Surrogate-model predictions for possibly hypothetical materials (not simulated directly)

We ran ML-DFT (r2SCAN) on amorphous Al0.75Si0.16Hf0.06La0.03O0.644N0.644 (remark: a learned potential made the glass) and found that its static dielectric constant is 10.7.
When CaCuNiO4 [Pnma] is calculated with ML-DFT (r2SCAN), the predicted band gap is 0.00 eV.
When KBaH3 [Pnma] is calculated with ML-DFT (r2SCAN), the bulk modulus is 19.1 GPa.
We ran ML-DFT (r2SCAN) on Bi2Si2O7 [C2/m] and found that its mean electron effective mass is 0.57 m_e.
We ran ML-DFT (r2SCAN) on RhNiPdPt [F-43m] and found that its bulk modulus is 221 GPa.
When SeSiBr2 [R3m] is calculated with ML-hybrid DFT (HSE06), the predicted band gap is 2.58 eV.
We ran ML-r²SCAN+rVV10 on BaTe3(100) with an Al(111) overlayer (remark: this method failed a lab check) and found that its work of separation is 0.85 J/m².
When LaAl2P3O11 [P21/m] is calculated with ML-evGW0, the predicted band gap is 8.51 eV.